Estimates for ideal, clean interfaces

- ZrTe₅(010) (Cmcm) covered by Zr₅Ge₃(0001) (P6₃/mcm): ML-r2SCAN+rVV10 work of separation (WoS) 2.05 J m⁻²
- Al₂O₃(0001) (R3̄c) covered by SrAg₅(112̄1) (P6/mmm): ML-r2SCAN+rVV10 (remark: this method failed a lab check: work of separation) work of separation (WoS) 1.55 J m⁻²
- Rb₂Se(110) (Fm3̄m) covered by LiZnP(110) (F4̄3m): ML-r2SCAN+rVV10 work of separation (WoS) 0.58 J m⁻²
- K(111) (Im3̄m) covered by Ru(0001) (P6₃/mmc): ML-r2SCAN+rVV10 work of separation (WoS) 1.3 J m⁻²
- RbNdSe₂(101̄1) (R3̄m) covered by NiSi(001) (Pnma): ML-r2SCAN+rVV10 (remark: this method failed a lab check: work of separation) work of separation (WoS) 0.84 J m⁻²
- Dy(101̄0) (P6₃/mmc) covered by HfH₂(101) (I4/mmm): ML-r2SCAN+rVV10 work of separation (WoS) 2.28 J m⁻²
- ZnCr₂O₄(110) (Fd3̄m) covered by Cu₃TaSe₄(110) (P4̄3m): ML-r2SCAN+rVV10 work of separation (WoS) 1.31 J m⁻²
- P-3m1 TiTe2(0001) on C2/c BiO2(111): ML-r2SCAN+rVV10 (remark: this method failed a lab check: work of separation) work of separation (WoS) 0.57 J m⁻²
- InVO₄(010) (Cmcm) covered by MoP(0001) (P6̄m2): ML-r2SCAN+rVV10 (remark: this method failed a lab check: work of separation) work of separation (WoS) 2.68 J m⁻²
- Pb₃O₄(100) (Pbam) covered by CaO(100) (Fm3̄m): ML-r2SCAN+rVV10 work of separation (WoS) 0.82 J m⁻²
- Zr₂Si(101) (I4/mcm) covered by AuZn(110) (Pm3̄m): ML-r2SCAN+rVV10 work of separation (WoS) 3.13 J m⁻²
- Nb₃Pt(100) (Pm3̄n) covered by YB₁₂(100) (Fm3̄m): ML-r2SCAN+rVV10 work of separation (WoS) 5.76 J m⁻²
- Li(110) on BeO(10−10) (wurtzite structure): ML-r2SCAN+rVV10 (remark: this method failed a lab check: a work of adhesion's change between two substrates) interfacial cleavage energy 0.65 J m⁻²
- F-43m AlAs(100) on I4/m Ba2CaWO6(110): ML-r2SCAN+rVV10 work of separation (WoS) 1.9 J m⁻²
- Ag₂MoO₄(110) (Fd3̄m) covered by HoMg(110) (Pm3̄m): ML-r2SCAN+rVV10 (remark: this method failed a lab check: work of separation) work of separation (WoS) 3.48 J m⁻²
- SiGe(110) (F4̄3m) covered by Ti₂GaC(0001) (P6₃/mmc): ML-r2SCAN+rVV10 (remark: this method failed a lab check: work of separation) work of separation (WoS) 3.95 J m⁻²
- Ag₂SO₄(001) (Fddd) covered by RuAl(100) (Pm3̄m): ML-r2SCAN+rVV10 (remark: this method failed a lab check: work of separation) work of separation (WoS) 2.21 J m⁻²
- InP(110) (F4̄3m) covered by AuZn(110) (Pm3̄m): ML-r2SCAN+rVV10 (remark: this method failed a lab check: work of separation) work of separation (WoS) 1.23 J m⁻²
- Si(110) (Fd3̄m) covered by HoMg(110) (Pm3̄m): ML-r2SCAN+rVV10 (remark: this method failed a lab check: work of separation) work of separation (WoS) 3.1 J m⁻²
- IrAs₃(100) (Im3̄) covered by SrGa₄(112) (I4/mmm): ML-r2SCAN+rVV10 (remark: this method failed a lab check: work of separation) work of separation (WoS) 1.45 J m⁻²
- GeSe(100) (Pnma) covered by PdCu₃(111) (Pm3̄m): ML-r2SCAN+rVV10 (remark: this method failed a lab check: work of separation) work of separation (WoS) 1.4 J m⁻²
- P63/mmc Be(0001) on I4/mcm Ta2Ni(110): ML-r2SCAN+rVV10 work of separation (WoS) 4.4 J m⁻²
- NiSi(011) (Pnma) covered by In(001) (I4/mmm): ML-r2SCAN+rVV10 work of separation (WoS) 1.71 J m⁻²
- Na₂PtO₂(011) (Immm) covered by CaSO₄(001) (Cmcm): ML-r2SCAN+rVV10 work of separation (WoS) 0.46 J m⁻²
- Pmmn TaNi3(010) on C2/c LaNbO4(22-1): ML-r2SCAN+rVV10 (remark: this method failed a lab check: work of separation) work of separation (WoS) 1.74 J m⁻²
- SiC(110) (F4̄3m) covered by Mo(111) (Im3̄m): ML-r2SCAN+rVV10 (remark: this method failed a lab check: work of separation) work of separation (WoS) 3.51 J m⁻²
- ScPdSb(100) (F4̄3m) covered by Ba₃In₂O₆(001) (I4/mmm): ML-r2SCAN+rVV10 work of separation (WoS) 0.76 J m⁻²
- P63/mcm Hf5Si3(0001) on R-3m PtTe(0001): ML-r2SCAN+rVV10 work of separation (WoS) 2.2 J m⁻²
- CeO₂(111) (Fm3̄m) covered by P(010) (Cmce): ML-r2SCAN+rVV10 work of separation (WoS) 0.64 J m⁻²
- Sr(111) on VN(110) (rock salt structure): ML-r2SCAN+rVV10 (remark: this method has passed no lab check, and failed one on pairs that react) interfacial cleavage energy 2.29 J m⁻²
- ScF₃(100) (Pm3̄m) covered by LaOCl(001) (P4/nmm): ML-r2SCAN+rVV10 work of separation (WoS) 0.59 J m⁻²
- NiAs(101̄0) (P6₃/mmc) covered by TbZn(110) (Pm3̄m): ML-r2SCAN+rVV10 work of separation (WoS) 2.64 J m⁻²